Output of a DFT surrogate for materials that may not exist (not first-principles results):

Cl₂K₂O₄ [P4/nmm] was studied in ML-r²SCAN, where its formation energy equals -0.83 eV per atom.

Within ML-r2SCAN+rVV10, AgAl₂AsS₂ [I-4m2] (calculated at 300 K) is found to have an isotopically pure lattice thermal conductivity of 2.40 W/(m K).

Within ML-HSE06+SOC, the junction between Al₀.₀₆₂₅Ga₀.₉₃₇₅As₀.₁₂₅Sb₀.₈₇₅ and In₀.₁₈₇₅Al₀.₈₁₂₅As₀.₅Sb₀.₅ grown on GaSb(001) (remark: this method failed a lab check) is found to have a hole barrier from the first layer into the second of 0.52 eV.

Within ML-r2SCAN+rVV10, a (1 0 0)-oriented AuCsNa₂S₂ surface [Pnnm] is found to have an ionization potential of 3.33 eV.

P42/mnm RuO2(100) on P-1 HfZrO4(110) [baddeleyite (110)] was studied in ML-r2SCAN+rVV10 (remark: this method failed a lab check), where its work of separation equals 1.45 J/m².

Re(0001) (P6₃/mmc) on a Pb₃O₄(110) (Pbam) substrate was studied in ML-r2SCAN+rVV10 with HSE06 band edges (remark: this method failed a lab check), where its electron barrier equals 0.25 eV.

Within ML-r2SCAN+U, InKMn₂O₈Sc [P-1] (calculated at 300 K) is found to have an isotopically pure lattice thermal conductivity of 3.8 W/(m K).

The (11-1) surface of RbRhP2O7 [P21/c] was studied in an ML model of the study of adsorption in HSE06+D4 (starting from r2SCAN+rVV10's structures), where its adsorption energy of H by HSE06+D4 equals -1.07 eV.

Within ML-r2SCAN+rVV10, a neutral Va_In center in Ba₄In₂S₅Te₂ [P4/mbm] (in the indium-rich limit) is found to have a formation energy of 3.78 eV.

Within ML-r2SCAN, quasi-harmonic to first order, Cs₃Cu₈I₁₆O₄RbY₄ [C2/m] is found to have a mean linear thermal expansion at 300 K by r2SCAN of 23.7 10⁻⁶/K.

A neutral O vacancy in CaFeO [Pccm] (O-rich) was studied in ML-r2SCAN+rVV10, where its formation energy equals 6.02 eV.

Within ML-r²SCAN, Ca4Ga3Fe6SiSn6 [Cm] is found to have a plasma frequency of 2.03 eV.